Estimated by a model fitted to DFT

{"compound": "rhombohedral LaAlO3", "system": "Re_La-Li_i complex", "method": "ML-estimated HSE06", "remark": "shallow levels aren't counted", "transition level for +1/0 relative to the VBM [eV]": 4.1}
{"compound": "Si2N2O", "space_group": "Cmc21", "system": "K_Si substitutional defect paired with the Se-on-N substitution at nearest-neighbour distance", "method": "ML-estimated HSE06", "remark": "shallow levels aren't counted", "location of ε(-1/-2) above the valence band edge [eV]": 2.78}
{"compound": "α-quartz SiO2", "system": "Al at a Si site next to Sr on the Si site", "method": "ML-HSE06", "remark": "shallow levels aren't counted", "transition level above valence band (-1/-2) [eV]": 3.59}
{"compound": "diamond cubic Si", "space_group": "Fd-3m", "system": "interstitial Fe next to interstitial Mn", "method": "ML-estimated HSE06", "remark": "shallow levels aren't counted", "transition level for +1/0 relative to the VBM [eV]": 1.02}
{"compound": "rutile SnO2", "space_group": "P42/mnm", "system": "nearest-neighbor pair of a Li interstitial and a vacant Sn site", "method": "estimated HSE06", "remark": "shallow levels aren't counted", "ε(+1/0) − E_V [eV]": 1.31}
{"compound": "germanium", "system": "nearest-neighbour configuration of Si at a site normally held by Ge and the Cr interstitial", "method": "ML-HSE06", "remark": "shallow levels aren't counted", "location of ε(+1/0) above the valence band edge [eV]": 0.7}
{"compound": "zinc-blende ZnSe", "space_group": "F-43m", "system": "arsenic on the zinc site next to interstitial chromium", "method": "estimated HSE06", "remark": "shallow levels aren't counted", "0/-1 ionization level above the VBM [eV]": 2.02}
{"compound": "monoclinic ZrO2", "system": "In_Zr-Nb_Zr complex", "method": "ML-HSE06", "remark": "shallow levels aren't counted", "transition level above valence band (-1/-2) [eV]": 4.63}